Surrogate-model predictions

Compound & Symmetry & System & Method & Remark & Result \\
\hline
Im-3m Fe(100) on Pnma MoO3(100) & - & - & ML-r2SCAN+rVV10 & this method failed a lab check & work per unit area to separate the interface into two free surfaces 2.14 J/m² \\
RuO2(100) [P42/mnm]/BiVO4(110) [C2/c] stack & - & - & ML-r2SCAN+rVV10 & this method failed a lab check & work per unit area to separate the interface into two free surfaces 0.74 J/m² \\
interface of GaP1−xSbx (x = 0.6875) with In0.25Ga0.75As0.6875P0.3125, coherently strained to (110)-oriented GaAs & - & - & ML-HSE06 + spin-orbit coupling & this method failed a lab check & conduction band step from GaP0.3125Sb0.6875 to In0.25Ga0.75As0.6875P0.3125 -0.04 eV \\
Ag3PO4 & I-42m & - & ML-r2SCAN and HSE06 & - & ε∞ 3.65 \\
amorphous Hf37Zr28La22Nb13 oxide & - & - & ML-r2SCAN+rVV10 & a learned potential made the glass & per-atom formation energy -3.62 eV per atom \\
Mg-Ru-Al compound Mg2RuAl & P4mm, #99 & (001) surface & ML-DFT (r2SCAN) & - & surface energy 0.66 J/m² \\
scandium(III) telluride & P-3m1, #164 & at T = 300 K & ML-r2SCAN+rVV10 & - & isotopically pure κph 4.7 W m⁻¹ K⁻¹ \\
cesium barium arsenide (CsBaAs) & Pnma, #62 & - & ML-DFT (r2SCAN) & - & ε∞ 6.27 \\
Sb(0001) deposited on TaB(111) & - & - & ML-r2SCAN+rVV10 & this method failed a lab check & reversible work per unit area to separate the interface into two free surfaces 1.38 J/m² \\
amorphous GeSbSeS (atomic ratio Ge:Sb:Se:S = 20:32:22:26) & - & - & ML-r2SCAN+D3 & a learned potential made the glass & predicted electronic gap not counting tail states 1.37 eV \\
amorphous B:H (55 at.% B and 45 at.% H, 1.771 g/cm3) & - & - & ML-r2SCAN+rVV10 & a learned potential made the glass & per-atom formation energy 0.05 eV per atom \\
Hf-Ni-Nb compound HfNi3Nb2 & Cmmm, #65 & - & ML-DFT (r2SCAN) & - & plasma energy 4.38 eV \\